Machine-learning estimates for possibly hypothetical materials (not calculations)

formula; space group; system; method; CBM effective mass [m₀]
SrZr4O9; P1; -; ML-r2SCAN+U; 2.8
Sr6MnIn(BO3)6; P-1; -; ML-r2SCAN+U; 18.2
LiZnAs; P-6m2; -; ML-r2SCAN+rVV10; 0.146
NbSeGeCl2; P-1; -; ML-r2SCAN+rVV10; 1.04
CdBeS2; I23; -; ML-r2SCAN+rVV10; 0.28
Sc2WO6; P4_2/mnm; -; ML-DFT-r2SCAN; 2.07
SrIrTeO6; P312; -; ML-DFT-r2SCAN; 10.1
C4H6N3ThO6; P2_1/c; -; ML-r2SCAN+rVV10; 8.7
Pb(SO4)2; Pc; carriers: electrons; ML-HSE06 with spin-orbit coupling where it matters, over all directions; 0.87
La3AgSnS7; Pc; -; ML-HSE06 with spin-orbit coupling where it matters, over all directions; 1.35
Cs5RbIn2Bi2As2; Cm; -; ML-DFT-r2SCAN; 0.261
C12H15Cl3NO5P; P2_1; -; ML-r2SCAN+rVV10; 9.3
Tl2ZrTe3; I41/a; -; ML-r2SCAN+rVV10; 0.84
InSb4F13; I-4; -; ML-DFT-r2SCAN; 1.63
LiAl(SO4)2; C2/m; -; ML-DFT-r2SCAN; 0.60
Ba2LaMg2HgF13; C2/c; -; ML-DFT-r2SCAN; 1.08
Ge12H8I2O4S2; C2/c; -; ML-r2SCAN+rVV10; 0.82
GeSi4Se6; F-43m; -; ML-DFT-r2SCAN; 0.57
NaBiTeS; F-43m; -; ML-r2SCAN+rVV10; 0.240
La4MnSn3S13; R-3; -; ML-r2SCAN+U; 2.14
ordered Rb0.25Cs0.75NO3; R32; -; ML-DFT-r2SCAN; 3.6
CsCdInBr4; C2/c; -; ML-r2SCAN+rVV10; 0.76
Na3Tl3SrBr8; R-3m; -; ML-r2SCAN+rVV10; 0.56
La(SiN2)F; P2_1/m; -; ML-DFT-r2SCAN; 1.41